Estimates, from a fitted model

Columns: ML-estimated effective electron mass [m₀]; ML-estimated incompressibility [GPa]; ML-estimated high-frequency dielectric constant
HgSc2S4 (No. 227) = 0.206 82 6.8
CsPSe3 = 0.85 10.9 4.7
Sc0.75Y0.25TiO3 = 4.60 173 4.5
SrSnAs2 = 0.115 46.0 11
Cd1.13Ni0.02In1.7Sn0.15O4 = 0.219 158 4.1
B6Pb4W2O19 = 2.35 61 4.0
In0.9Ga0.1N = 0.067 135 6.7
In0.98Cr0.02Te0.99 (No. 140) = 0.305 28.4 15
EuY2O4 = 1.10 127 4.1
MgSnP2 = 0.171 63 7.9
YBe2Zn6AgS10 = 0.371 74 5.4
KScSe2 = 0.79 44.4 5.7
LiIn5S8 = 0.236 65 6.3
Sc1.1Mg0.75Cd0.7Sn0.45O4 = 0.427 161 3.8
Sr2ZnBe3O6 = 0.492 120 3.2
Na7Mn9In5O29 = 1.91 123 4.8
Zn2CdAs2 (No. 164) = 0.107 62 16
Cs3Eu2Br9 = 7.4 13.1 3.2
Ba2MgSb2 (No. 72) = 0.461 31.2 9
SrSc2Se4 (No. 62) = 0.67 64 7.2
Ce5SeN5 = 2.72 118 9
Cd1.15In1.45Dy0.25Sn0.15O4 (No. 227) = 0.240 158 4.1
KH4ClO2 = 0.53 17.5 2.2
Sr5Ca2TiN6 = 0.51 73 5.4